Rough figures, taken from calculations and perturbed at random.

For the segregation energy (from the interior of Si0.5Ge0.5) of Be in place of Ge or Si at the interface of Si0.5Ge0.5 on Si(111) (1.95×10¹⁴ per cm²) (remark: the alloy is an ordered stand-in), approximate HSE06 yields about 0.13 eV.
The predicted hole barrier from the lower sheet into the upper for WSe2/MoSe2 bilayer (remark: this method failed a lab check: barrier for holes), using approximate r²SCAN+rVV10 with HSE06 band edges, is about 0.10 eV.
The approximate PBE0 result for the transition level above valence band (+2/+1) of As substituting for N in wurtzite AlN (P63mc) (remark: As_N can rearrange into a lower defect) is 0.61 eV.
Property: hole barrier from the lower sheet into the upper; system: LaOCl/arsenene bilayer (remark: this method failed a lab check: barrier for holes); approximate r²SCAN+rVV10 with HSE06 band edges value: about 2.21 eV.
For Au in Rh at 600 K, approximate r²SCAN gives the free energy of segregation to grain boundaries as -0.36 eV.
Modelling the complex formed by a substitutional Sn dopant and a substitutional P dopant in C (Fd-3m) with approximate r²SCAN, one finds that the lowest energy found relative to the nearest pair (charge +1, 2.95 Å apart) is about -2.6 eV.
The approximate r²SCAN+rVV10 data give the work of separation for Sr3GeO (100) deposited on ZrS3 (001) as about 1.5 J/m².
Within the approximate r²SCAN approximation, the segregation energy (from the interior of In0.5Al0.5As) for N substituting for As or P at the In0.5Al0.5As/InP(001) interface (1.43 x 10^14 cm^-2) takes the value about 0.18 eV.
Based on approximate r²SCAN+rVV10 with HSE06 band edges, the conduction offset (film less substrate) for R-3m Sb2Te3(0001) on R-3m Bi2Te2Se(0001) is estimated at about 0.6 eV.
For Mn substituting for Al or Ga at the AlAs/GaAs(001) interface (1.56 x 10^14 cm^-2), the energy relative to the main interface site (in place of Ga, in the fourth atomic layer of GaAs) at the approximate HSE06 level of theory is 0.0 eV.
As for C substituting for O in ordered Hf0.5Zr0.5O2 (Pc, alloy with ordered site occupancy) (remark: the host may rearrange around C_O(+6); C_O(+6) may not be converged; the host may rearrange around C_O(+4)), the transition level above valence band (+6/+4) with approximate PBE0 comes out at about 2.86 eV.
For the migration barrier (within the (0 0 1) plane) of F diffusing interstitially in wurtzite BeO (P63mc, q = -1), approximate HSE06 yields 0.3 eV.
